Properties predicted by machine learning for materials that may not exist

Formula & Space group & Theory & Shear modulus [GPa] \\
\hline
NH$_4$MnO$_4$ & I4$_1$/a & ML-r2SCAN+rVV10 & 11.5 \\